Surrogate-model predictions for known or invented materials (not first-principles results)

At the ML-r²SCAN+rVV10 shifted to the HSE06 gap level, K8Mg14I15N6Cl3 [P-1, No. 2] shows a predicted energy difference ΔE (absorption onset minus band gap) of 0.27 eV.
According to ML-r²SCAN+rVV10, K5BrCl4 [I4/m, No. 87] has an effective mass of holes in the c direction of 3 m_0.
According to ML-r²SCAN+rVV10, tetragonal Ag2BaGeS4 (100) with an orthorhombic ZrSi (010) overlayer, lattice match 2 has an interfacial dipole energy of -0.4 eV.
According to ML-DFT-r2SCAN, La2Zr4ScP4Ru2Rh5 [P31m, No. 157] has an interband contribution to ε2 at 0.5 eV of 39.
At the ML-HSE06 + spin-orbit coupling level, In0.1875Ga0.8125As0.6875Sb0.3125/In0.25Al0.75As0.5Sb0.5 on a (001) InAs substrate shows a predicted Eg(In0.1875Ga0.8125As0.6875Sb0.3125) of 0.25 eV.
According to ML-r²SCAN+U and HSE06, SeSiF6 [P-1] has a frequency of the strongest IR mode of 667 cm⁻¹.
According to ML-DFT-r2SCAN, La3AgAl3Sn2 [P-62m] has a N(EF) with SOC of 0.46 per eV per atom.
At the ML-DFT-r2SCAN level, Mg2Ni2Au [Immm, No. 71] shows a reflectance at a wavelength of 650 nm of 57 %.
At the ML-DFT-r2SCAN level, Sr4Co3C5 [C2/m, No. 12] shows an imaginary part of the dielectric function at 633 nm of 10.
At the ML-DFT-r2SCAN level, Sr2LaGa4 [Immm, No. 71] shows an ωp,max of 3.1 eV.
At the ML-DFT-r2SCAN level, a Zr7Al2AsP5(210) slab [Pnma, No. 62] shows a direction-averaged surface stress (tensile positive) of 1.6 N/m.
According to ML-r²SCAN+rVV10, La8Sn2SbTe4As [R3m] (remark: probably metallic, and in good metals electrons carry most of the heat) has a minimum lattice thermal conductivity κ_min of 0.45 W/m-K.